Estimates from a network trained on simulations for materials that may not exist

Q: What does ML-r²SCAN give for Bi2Cu2HfO4Te2 (space group I4/mmm)?
A: The electron effective mass in the ab plane is 0.237 m_0.

Q: What does ML-r²SCAN give for chromium strontium silver oxide (CrSr₂AgO₄) (space group P4/mmm)?
A: The electron effective mass in the ab plane is 0.74 m_0.